tetragonal Cs₂HgSiSe₄(110) (I4̄2m)
functional: ML-r2SCAN
valence band maximum below the vacuum level: 3.37 eV